ML-r2SCAN+U gives CaAgCoF6 (P21/c) (remark: without LO-TO splitting) a highest-frequency Γ mode without LO–TO splitting of 534 cm⁻¹.

ML-r2SCAN meta-GGA gives Ba5La5N2 (R-3) (remark: without LO-TO splitting) a highest-frequency Γ mode without LO–TO splitting of 350 cm⁻¹.

ML-r2SCANh predicts that BaZnOTe (P63mc) (remark: without LO-TO splitting) has a highest-frequency Γ mode without LO–TO splitting of 576 cm⁻¹.

ML-r2SCAN+rVV10 gives Ca3MgTe4 (P-43m) (remark: without LO-TO splitting) a highest-frequency Γ mode without LO–TO splitting of 244 cm⁻¹.

ML-r2SCAN+U predicts that SrVO3 (P21/m) (remark: without LO-TO splitting) has a highest-frequency Γ mode without LO–TO splitting of 833 cm⁻¹.

ML-r2SCAN+U predicts that LaFeO3 (P-6m2) (remark: without LO-TO splitting) has a highest-frequency Γ mode without LO–TO splitting of 684 cm⁻¹.

ML-r2SCAN meta-GGA predicts that TlCdHfF7 (Cmcm) (remark: without LO-TO splitting) has a highest-frequency Γ mode without LO–TO splitting of 591 cm⁻¹.

ML-PBE0 predicts that ordered Ba0.8Ca0.2O (I4/m) (remark: without LO-TO splitting) has a highest-frequency Γ mode without LO–TO splitting of 360 cm⁻¹.

ML-r2SCAN meta-GGA gives Al2Co5Ir5Se16 (F-43m) (remark: without LO-TO splitting) a highest-frequency Γ mode without LO–TO splitting of 334 cm⁻¹.

ML-r2SCAN meta-GGA gives Na5InTePdO9 (C2/c) (remark: without LO-TO splitting) a highest-frequency Γ mode without LO–TO splitting of 645 cm⁻¹.

ML-r2SCAN meta-GGA predicts that NiOs15As32 (C2/m) (remark: without LO-TO splitting) has a highest-frequency Γ mode without LO–TO splitting of 315 cm⁻¹.

ML-r2SCAN meta-GGA gives Zn2In2O5 (R3m) (remark: without LO-TO splitting) a highest-frequency Γ mode without LO–TO splitting of 662 cm⁻¹.